Surrogate-model predictions

## monoclinic HfO2, F on O's site next to interstitial C
surrogate HSE06 results
remark: shallow levels aren't counted
+3/+2 charge-state transition energy above the VBM: 2.6 eV

## 4H-SiC, Co on the Si site paired with a Si vacancy [-1]
ML-estimated r2SCAN results
diffusion barrier: 3.67 eV